compound & space group & functional & refractive index at 589 nm \\
\hline
Au$_{2}$O$_{4}$PRb & I$\bar{4}$2d, #122 & ML-r2SCAN shifted to the HSE06 gap & 2.01 \\
SFMO & Immm, #71 & ML-r2SCAN+U shifted to the HSE06 gap & 2.10 \\
Li5AlIn2Te7 & R3 & ML-r2SCAN+rVV10 shifted to the HSE06 gap & 2.66 \\
H$_{3}$NaO$_{6}$Se$_{2}$ & C222$_{1}$, #20 & ML-r2SCAN shifted to the HSE06 gap & 1.73 \\
AgIn$_{5}$S$_{8}$ & Pmma, #51 & ML-r2SCAN shifted to the HSE06 gap & 2.80 \\
Al$_{2}$PSb & Pmma, #51 & ML-r2SCAN shifted to the HSE06 gap & 3.34 \\
CsLi$_{3}$O$_{10}$Si$_{4}$ & C2/m, #12 & ML-r2SCAN+rVV10 shifted to the HSE06 gap & 1.56 \\
NbO$_{6}$ScZr & P$\bar{3}$1c, #163 & ML-r2SCAN shifted to the HSE06 gap & 2.22 \\
(BrH3OH)3AsO4 & R3c & ML-r2SCAN+rVV10 shifted to the HSE06 gap & 1.64 \\
H$_{2}$NaPS$_{4}$ & P2/c, #13 & ML-r2SCAN shifted to the HSE06 gap & 2.10 \\
ScSe$_{4}$U & P2/m, #10 & ML-r2SCAN+rVV10 shifted to the HSE06 gap & 3.34 \\
C$_{24}$H$_{20}$O$_{4}$PRe & I$\bar{4}$, #82 & ML-r2SCAN+rVV10 shifted to the HSE06 gap & 1.86 \\
RbCeVS5 & C2/c & ML-r2SCAN shifted to the HSE06 gap & 3.17 \\
C$_{8}$H$_{6}$Br$_{2}$HgN$_{4}$ & P2$_{1}$/c, #14 & ML-r2SCAN+rVV10 shifted to the HSE06 gap & 1.97 \\
CsGeS$_{2}$SeTl & C2/m, #12 & ML-r2SCAN+rVV10 shifted to the HSE06 gap & 2.46 \\
Cd$_{2}$Cs$_{2}$F$_{7}$Tl & Pna2$_{1}$, #33 & ML-r2SCAN shifted to the HSE06 gap & 1.66 \\